Estimated by a model fitted to DFT

compound  symmetry  case  functional  result
baddeleyite (zirconium dioxide)  -  Cu$_{i}$–Mg$_{Zr}$ pair  ML-HSE  binding energy E$_{b}$ (Mg$_{Zr}$ (q = -2) + Cu$_{i}$ (q = -1) ⇌ (Mg$_{Zr}$-Cu$_{i}$) (q = -3), energy cost of separating the pair) 0.23 eV
α-tin monoxide  -  Co$_{i}$–N$_{O}$ pair  surrogate HSE  binding energy E$_{b}$ (N$_{O}$ (q = -1) + Co$_{i}$ (q = +2) ⇌ (N$_{O}$-Co$_{i}$) (q = +1), energy cost of separating the pair) 0.8 eV
4H-silicon carbide  -  Te$_{Si}$–In$_{C}$ pair  ML-estimated HSE  binding energy E$_{b}$ (In$_{C}$ (q = +1) + Te$_{Si}$ (q = +2) ⇌ (In$_{C}$-Te$_{Si}$) (q = +3), energy cost of separating the pair) -0.19 eV
α-quartz silica  P3$_{2}$21, no. 154  N$_{i}$–S$_{O}$ pair  ML-estimated HSE  binding energy E$_{b}$ (E$_{F}$ at midgap, energy cost of separating the pair) 0.66 eV
wurtzite GaN  P63mc  Fe on Ga's site next to Y on Ga's site  surrogate HSE  binding energy E$_{b}$ (E$_{F}$ at midgap, energy cost of separating the pair) 0.07 eV
ordered Hf$_{0.5}$Zr$_{0.5}$O$_{2}$  Pc, no. 7  Y$_{Hf}$–Ca$_{Hf}$ pair, an ordered alloy  surrogate HSE  binding energy E$_{b}$ (Ca$_{Hf}$ (q = 0) + Y$_{Hf}$ (q = -1) ⇌ (Ca$_{Hf}$-Y$_{Hf}$) (q = -1), energy cost of separating the pair) 0.3 eV
h-BN  P63/mmc  F on N's site next to F on N's site  surrogate HSE  binding energy E$_{b}$ (F$_{N}$ (q = -1) + F$_{N}$ (q = -1) ⇌ (F$_{N}$-F$_{N}$) (q = -2), energy cost of separating the pair) 1.7 eV
beta-gallium(III) oxide  C2/m, no. 12  C$_{i}$–Ag$_{Ga}$ pair  estimated HSE  binding energy E$_{b}$ (Ag$_{Ga}$ (q = -2) + C$_{i}$ (q = +2) ⇌ (Ag$_{Ga}$-C$_{i}$) (q = 0), energy cost of separating the pair) 2.48 eV